Output of a DFT surrogate for possibly hypothetical materials

compound	symmetry	method	high-frequency relative permittivity
SrLu2O4	#62	ML-HSE	3.73